Machine-learning estimates, not calculations

surrogate r2SCAN+rVV10 run on Os(0001)/B-terminated AlB2(0001) (aluminium diboride structure) stack (remark: this method has passed no lab check, and failed one on pairs that react) finished: work of separation = 3.97 J m⁻²
surrogate r2SCAN+rVV10 run on R3m KBrO3(11-20) with a P21/c MoO2(100) overlayer (remark: this method failed a lab check: work of separation) finished: work of separation = 1.93 J m⁻²
surrogate r2SCAN+rVV10 run on Pnma Ni2Si(001) with a Cmcm BaPd(111) overlayer finished: work of separation = 2.31 J m⁻²
surrogate r2SCAN+rVV10 run on Cmcm TlI(001) with a Fd-3m LuIr2(111) overlayer (remark: this method failed a lab check: work of separation) finished: work of separation = 1.21 J m⁻²
surrogate r2SCAN+rVV10 run on P213 CoSi(111) with a P63/mmc NiSb(0001) overlayer finished: work of separation = 3.62 J m⁻²
surrogate r2SCAN+rVV10 run on Cmcm AgCuS(001) with a P63/mmc NiSb(10-10) overlayer (remark: this method failed a lab check: work of separation) finished: work of separation = 1.34 J m⁻²
surrogate r2SCAN+rVV10 run on P4mm BaTiO3(110) with a P-6m2 TaN(10-10) overlayer (remark: this method failed a lab check: work of separation) finished: work of separation = 1.34 J m⁻²
surrogate r2SCAN+rVV10 run on F-43m LiAlGe(110) with a Pm-3m Ti3AlC(100) overlayer (remark: this method failed a lab check: work of separation) finished: work of separation = 2.33 J m⁻²
surrogate r2SCAN+rVV10 run on Fm-3m TaC(100) with a Fm-3m Pb(100) overlayer finished: work of separation = 1.05 J m⁻²
surrogate r2SCAN+rVV10 run on R-3m RbDyS2(0001) with a Pa-3 PdAs2(111) overlayer (remark: this method failed a lab check: work of separation) finished: work of separation = 0.43 J m⁻²
surrogate r2SCAN+rVV10 run on P-3m1 Ge2Sb2Te5(0001) with a Fdd2 Au2O3(110) overlayer finished: work of separation = 1.78 J m⁻²
surrogate r2SCAN+rVV10 run on Pmmm KAuO2(010) with a Fm-3m HgF2(110) overlayer finished: work of separation = 0.69 J m⁻²